ML-HSE06 predicts that a Sr substitutional on Ag (Sr(Ag)) in Li₂In₃Fe₃Ag₄O₁₂ (space group P-3m1) (remark: further charges may be stable) has a trap level Et − Ev (+1/0) of 2.12 eV. ML-HSE06 gives a Br substitutional on O (Br(O)) in Tm₂SiO₅ (space group P-1) (remark: further charges may be stable; 4f levels left out) a trap level Et − Ev (+1/0) of 5.56 eV. ML-r2SCAN with HSE06 band edges predicts that Co on Ga's site in GaN (space group F-43m) (remark: further charges may be stable) has a trap level Et − Ev (+1/0) of 0.77 eV. ML-HSE06 gives interstitial O in SrH2P2O7 (space group C2/c) (remark: further charges may be stable) a trap level Et − Ev (+1/0) of 1.98 eV. ML-HSE06 predicts that a P substitutional (P(Si)) in Si (space group Fd-3m) (remark: further charges may be stable) has a trap level Et − Ev (+1/0) of 1.11 eV. ML-r2SCAN+rVV10 with HSE06 band edges gives a F substitutional on O (F(O)) in SrAc₂Si₂O₈ (space group R-3m) (remark: further charges may be stable) a trap level Et − Ev (+1/0) of 5.70 eV. ML-r2SCAN with HSE06 band edges gives interstitial Mn (Mnᵢ) in Ca₁₃Mn₃As₂I₃N₁₃ (space group R3m) (remark: further charges may be stable) a trap level Et − Ev (+1/0) of 1.48 eV. ML-r2SCAN with HSE06 band edges predicts that an Y substitutional on Sr (Y(Sr)) in SrCa₂O₃ (space group P-3m1) (remark: further charges may be stable) has a trap level Et − Ev (+1/0) of 5.00 eV.